{"formula": "V2NF5", "sg": "P1, triclinic", "xc": "ML-HSE", "high-frequency dielectric constant": 3.05}